Learned estimates of DFT results for possibly hypothetical materials (not calculations):

trigonal Ge$_{2}$Sb$_{2}$Te$_{5}$(0001) grown on tetragonal MgH$_{2}$(110)
functional: ML-r²SCAN+rVV10 with HSE06 band edges
valence offset (film less substrate): 2.59 eV

trigonal BaSnNb$_{2}$O$_{8}$ (P$\bar{3}$, No. 147)
functional: ML-r2SCAN
shear modulus: 21.7 GPa

SrSnO3/SrTiO3 on LaScO3(001)
functional: an ML model of a dielectric-dependent hybrid+SOC
remark: this method failed a lab check
electron barrier from the first layer into the second: 0.01 eV

amorphous Si92Ta5Ti3 oxynitride with 6% N
functional: ML-r2SCAN
remark: a learned potential made the glass
estimated gap with tail states: 3.13 eV

rhombohedral NaCoSe$_{2}$ (R$\bar{3}$m, No. 166)
functional: ML-r²SCAN and r²SCAN+rVV10
static permittivity: 13.6

Tl(0001) in contact with SrMoO$_{4}$(112)
functional: ML-r²SCAN+rVV10 with HSE06 band edges
electron barrier: 0.81 eV

monoclinic Hf$_{3}$SnO$_{8}$ (021) (P2/c, No. 13), from the bulk band edges
functional: ML-r2SCAN
ionization energy: 7.43 eV

Pa-3 PtAs2(110) on P63/mmc C(0001)
functional: ML-r²SCAN+rVV10
remark: this method failed a lab check
work of separation: 0.29 J/m²

orthorhombic Rb$_{2}$Li$_{14}$Pb$_{3}$O$_{14}$ (Immm, No. 71), carbon replacing oxygen (CO)
functional: ML-HSE06
remark: further charges may be stable
transition level above valence band (0/-1): 2.81 eV

amorphous Zn42Nb29Hf29 oxide
functional: ML-r²SCAN+rVV10
remark: a learned potential made the glass
formation energy: -2.75 eV/atom

Mn in Ag at 600 K
functional: ML-r2SCAN
free energy of segregation to grain boundaries: -0.01 eV

amorphous Be0.5Hf0.5O0.91N0.39 on monolayer WS2
functional: ML-r²SCAN with hybrid band edges
remark: a learned potential made the glass; this method failed a lab check
electron barrier: 1.99 eV

film of BePd on ZnO(0001)
functional: ML-r²SCAN with HSE06 band edges
remark: this method failed a lab check
electron barrier: -0.74 eV

trigonal BaTePdRhO$_{8}$ (P312, No. 149)
functional: ML-HSE06
estimated band gap: 1.75 eV

monoclinic WO(V$_{2}$O$_{7}$) (C2/m, No. 12), cobalt replacing tungsten (Co$_{W}$)
functional: ML-r²SCAN+rVV10 with HSE06 band edges
remark: further charges may be stable
transition level above valence band (0/-1): 1.16 eV

monoclinic GaNbO$_{4}$ (gallium orthoniobate) (C2/m, No. 12), cobalt replacing gallium (CoGa)
functional: ML-r²SCAN with HSE06 band edges
remark: further charges may be stable
transition level above valence band (0/-1): 2.84 eV

orthorhombic Ag$_{2}$GaSbS$_{4}$ (010) (Pmn2$_{1}$, No. 31), from the bulk band edges
functional: ML-HSE06
ionization energy: 6.07 eV

monoclinic CsCoHfS$_{3}$ (001) (P2$_{1}$/m, No. 11)
functional: ML-r2SCAN
surface energy: 0.29 J/m2

CH4LiN3 (P21/c), C and H on each other's sites, charge: 0
functional: ML-r2SCAN
energy to exchange two nearby atoms: 1.26 eV

Y4Mn2Ni9Ge7B2 (C2/m), (010) surface
functional: ML-r2SCAN
surface energy: 1.68 J/m2

trigonal ordered Mg$_{0.5}$Zn$_{0.5}$Se (P3m1, No. 156), lithium replacing magnesium (LiMg), at the chemical potential limit most favorable to the defect
functional: ML-r²SCAN+rVV10 with HSE06 band edges
remark: further charges may be stable
formation energy with Fermi level in mid gap: 0.11 eV

amorphous zirconium-copper-silicon (44 at.% Zr, 35 at.% Cu and 21 at.% Si)
functional: ML-r2SCAN
remark: a learned potential made the glass
formation energy: -0.35 eV/atom

orthorhombic RhBe$_{4}$ (Cmcm, No. 63)
functional: ML-PBEsol
bulk modulus: 166 GPa

orthorhombic ordered Li$_{4}$Zn$_{2}$Si$_{0.5}$Ge$_{0.5}$Se$_{2}$ (Cmme, No. 67)
functional: ML-r²SCANh
estimated band gap: 1.23 eV

Ca23Si7Ge5 (C2)
functional: ML-r2SCAN
mean electron mass: 0.83 m_e

trigonal HfSe$_{2}$(0001) grown on cubic PbS(100)
functional: ML-r²SCAN+rVV10 with HSE06 band edges
valence offset (film less substrate): -0.95 eV

monoclinic Ba$_{2}$VN$_{3}$ (010) (C2/c, No. 15), from the bulk band edges
functional: ML-r2SCAN
ionization energy: 2.12 eV

AgCuInGaTe4 (I-4), F on Te's site, in the growth that favours it most
functional: ML-r²SCAN+rVV10 with HSE06 band edges
remark: further charges may be stable
formation energy with Fermi level in mid gap: 1.93 eV

hexagonal Sc$_{10}$Si$_{3}$Bi$_{3}$ (P$\bar{6}$2m, No. 189)
functional: ML-r2SCAN
plasma frequency: 1.87 eV

La5Fe3Ga2 (I213)
functional: ML-PBEsol
shear modulus: 18.7 GPa

interface of Al$_{0.625}$Ga$_{0.375}$As$_{0.875}$Sb$_{0.125}$ with In$_{0.625}$Ga$_{0.375}$P, strained to GaAs (001)
functional: ML-HSE06+SOC
remark: this method failed a lab check
electron barrier from the first layer into the second: -0.26 eV

P4/mbm Ta3B2(100) on Pnma Ca3AsN(110)
functional: ML-r²SCAN+rVV10
remark: this method failed a lab check
work of separation: 2.20 J/m²